{"formula": "tetragonal Sr6La3Al2Cu12", "sg": "P4/mbm", "xc": "ML-DFT (r2SCAN)", "interband contribution to ε2 at 3 eV": 7.27}